Approximate values from a learned model for real and hypothetical materials:

Q: What does ML-DFT (r2SCAN) give for ordered RuGe$_{0.4375}$Si$_{0.5625}$ (R3, #146)?
A: The effective mass of holes is 0.8 m_e.

Q: What does ML-r2SCAN+rVV10 give for B$_{0.79}$Al$_{0.17}$Zn$_{0.04}$O$_{1.48}$ glass (remark: a learned potential made the glass)?
A: The gravimetric density is 2.1 g/cm³.

Q: What does ML-r2SCAN+rVV10 give for La$_{0.62}$Si$_{0.05}$As$_{0.24}$Se$_{0.09}$ glass (remark: a learned potential made the glass)?
A: The Young's modulus E is 45 GPa.

Task: estimate the ML-HSE06 + SOC result for the junction between GaAsSb (Sb fraction 0.75) and GaAsP (P fraction 0.875) grown on In$_{0.625}$Ga$_{0.375}$P(001) (remark: this method failed a lab check).
Answer: VBO (GaAs$_{0.25}$Sb$_{0.75}$ relative to GaAs$_{0.125}$P$_{0.875}$) 1.0 eV

Task: estimate the ML-hybrid DFT (HSE06) result for Sc$_3$CsTe$_5$ (P2$_1$/m, #11).
Answer: predicted band gap E$_g$ 1.0 eV

Task: estimate the ML-r2SCAN+rVV10 result for Ag$_{0.41}$Te$_{0.59}$ glass (remark: a learned potential made the glass).
Answer: Young's modulus E 35 GPa

Task: estimate the ML-r2SCAN with HSE06 band edges result for PdBi$_2$/ZnO(0001) (remark: this method failed a lab check).
Answer: n-type Schottky barrier height -0.5 eV

Task: estimate the ML-DD-RSH-CAM result for a F atom occupying a Te lattice site (F$_{Te}$) in Bi$_2$TeS$_2$ (R3m, #160) (remark: further charges may be stable).
Answer: (+1/0) thermodynamic transition level above the valence band edge 1.1 eV